Surrogate-model predictions

formula & method & remark & work of separation [J/m^2] \\
\hline
BaO-terminated BaZrO₃(001) with an Y(0001) overlayer & ML-predicted r2SCAN+rVV10 & this method failed a lab check: a work of adhesion's change between two substrates & 1.3 \\